Estimates, from a fitted model

Columns: ML-estimated highest Γ-point phonon frequency [cm-1]; ML-estimated room-temperature thermal conductivity [W/(m K)]
Lu$_2$Ti$_3$Si$_4$ = 433 10.1
Gd$_3$Cu$_4$Ge$_4$ = 253 19.3
Cs$_2$InHCl$_6$ (R$\bar{3}$m, no. 166) = 959 0.58
Al4Sn3 = 300 5.6
Cs2CuF4 = 490 1.05
Er$_{0.92}$Tm$_{0.08}$Sb = 163 9.9
N$_6$Cl$_4$O$_2$ = 1610 1.71
DyGa$_{66}$ = 238 33.0
SnSO = 574 6.6
K$_4$CdSb$_2$ = 235 1.13
Cs6Sn6As10Ge3 = 280 1.04
AgCu(SnSe3)2 = 233 0.69
Cs2NiS2 = 433 1.02
Ba$_2$Nb$_2$O$_7$ = 857 1.30
NaSi$_2$As$_2$ = 489 5.1
Rb2Pr2Ti3O10 = 839 1.64
La$_2$Sr$_3$O$_5$F$_2$ = 551 1.80
CdHg$_2$Te$_3$ = 155 0.97
Ho0.95Gd0.05ScO3 (Pnma) = 673 2.47
Mn$_2$Cd$_3$Pb$_3$Se$_6$O$_{22}$ = 815 1.09
N$_2$PtC$_2$ (P$\bar{3}$m1, no. 164) = 2709 6.9
Sc$_2$Al$_4$O$_9$ = 866 11.1
Nb$_{0.46}$Ti$_{0.54}$S$_2$ = 396 3.93
Li$_{1.14}$Fe$_{0.86}$OHS = 1759 2.50